Formula; Symmetry; Functional; CB1–CB2 separation within the CBM spin channel [eV]
Ac2BiIrO8; No. 2; ML-r²SCAN; 0.11